Neither calculated nor measured, every value below is a machine-learned model's estimate of what the named method would find. Some random noise has been added.

The work of separation obtained with estimated r2SCAN for a layer of Ti(0001) on a substrate of niobium monoxide-type NbO(110) with 5.3e14 atoms/cm² of Cl sandwiched between them (remark: not checked against measurements) is 1.8 J/m2.
The predicted work of separation (relaxed, with the impurity staying on whichever surface gives the lower energy) for an interface holding 1.1e15 Al atoms per square centimetre between TiN(001) and C-ended ζ-Fe2N-type W2C(110) (remark: this method has passed no lab check, and failed one on pairs that react), using estimated r2SCAN+rVV10, is about 2.0 J/m².
Going by estimated r2SCAN, the work of adhesion (energy per area to part the interface into relaxed surfaces, leaving the impurity where the energy is lower) for an interface holding H at a coverage of 1/3 ML between Pt(001) and SrF2(111) (fluorite structure) (remark: not checked against measurements) should be 0.26 J/m².
The entry for the Ni(001)/Pd-ended PdCoO2(0001) (delafossite structure) interface after the addition of 2.1e14 atoms/cm² of O (remark: this method has passed no lab check, and failed one on pairs that react) records the estimated r2SCAN+rVV10 work of adhesion (energy per area to part the interface into relaxed surfaces, leaving the impurity where the energy is lower) as about 4.28 J/m2.
The value we adopt for the estimated r2SCAN+rVV10 relaxed interfacial work of separation of the Ru(0001)-on-PbO(001) (litharge structure) interface carrying Cl at a dose of 2.1e14 cm^-2 (remark: this method failed a lab check: a work of adhesion's change between two substrates) is 0.8 J/m2.
If estimated r2SCAN+rVV10 is used for Li2SiO3(100) (lithium metasilicate structure) covered first with 7.0e14 atoms/cm² of H and then with Au(001) (remark: this method failed a lab check: a work of adhesion's change between two substrates), the resulting relaxed separation energy per unit area is 0.74 J/m2.
We consider a film of Au(001) on α-MoB-type WB(112) with 5.2 N atoms per square nanometre at the interface (remark: not checked against measurements), for which the estimated r2SCAN work of adhesion (energy per area to part the interface into relaxed surfaces, leaving the impurity where the energy is lower) is 0.85 J/m2.
Question: For Al(001) deposited over 9.5 atoms/nm² of Zr on TiSi2(001) (C49 structure) (remark: not checked against measurements), what is the relaxed separation work in estimated r2SCAN? Answer: 3.3 J/m2.
Here the impurity-modified work of separation for HfO2(001) (baddeleyite structure) coated with Ru(0001), with P at a coverage of 3/4 ML at the boundary (remark: not checked against measurements) is given by estimated r2SCAN as 0.2 J/m2.
In this work, the relaxed interfacial work of separation for the Co(0001)/Ta2O5(100) (B-type pentoxide structure) interface after the addition of Cl at 10.0 atoms per nm² (remark: not checked against measurements) at the estimated r2SCAN level is about 0.1 J/m².
Turning to Sn(100) on W-ended WC(0001) (tungsten carbide structure) with O impurities at 9.7e14 cm⁻² between them (remark: this method has passed no lab check, and failed one on pairs that react), the estimated r2SCAN+rVV10 work of separation (relaxed, with the impurity staying on whichever surface gives the lower energy) amounts to 0.5 J/m2.
The estimated r2SCAN value of the relaxed work of separation for the Co(0001)/N-ended δ-MoN-type MoN(11-20) boundary decorated with Cl at 11.6 atoms per nm² (remark: not checked against measurements) is 1.0 J/m².
For Ru(0001)/TaN(10-10) (tungsten carbide structure) with 7.1 O atoms per square nanometre between film and substrate (remark: this method has passed no lab check, and failed one on pairs that react), we find the estimated r2SCAN+rVV10 work of separation (relaxed separated slabs minus the joined interface, per unit area, with the impurity on its preferred side) to be about 1.4 J/m2.
Note on the Zn(0001)/molybdenum disilicide-type MoSi2(110) interface after the addition of 14.2 Ti atoms per square nanometre (remark: not checked against measurements): interfacial work of separation (both surfaces relaxed, impurity retained by the one that binds it more strongly) with estimated r2SCAN is 2.7 J/m2.
For TaN(10-11) (ε-TaN structure) coated with TiN(001), with F at a coverage of 0.17 ML at the boundary (remark: this method has passed no lab check, and failed one on pairs that react), the estimated r2SCAN+rVV10 film-substrate work of separation (including relaxation, with the impurity remaining on the surface where it is more stable) is 0.9 J/m2.
Estimated r2SCAN+rVV10 work of adhesion (energy per area to part the interface into relaxed surfaces, leaving the impurity where the energy is lower) for Au(001) on IrO2(101) (rutile structure) with H impurities at 1.0e15 cm⁻² between them (remark: this method has passed no lab check, and failed one on pairs that react): 0.9 J/m².
With exchange and correlation described by estimated r2SCAN+rVV10, the relaxed work of separation (impurity left on the energetically preferred surface) for Au(111)/TiSi2(010) (C49 structure) with B at 4.0 atoms per nm² between film and substrate (remark: this method has passed no lab check, and failed one on pairs that react) is about 2.30 J/m².
